Machine-learning estimates for real and hypothetical materials:

- Lu2Zn3In3Sb5S9 in P1, #1: ML-r2SCAN shear modulus 21 GPa
- Sr4Mg2B9As7N6 in P31m, #157: ML-r2SCAN+rVV10 shear modulus 51 GPa
- SiGe2PtO8 in R-3m, #166: ML-r2SCAN shear modulus 123 GPa
- VW2CoB3 in P2/m: ML-r2SCAN shear modulus 222 GPa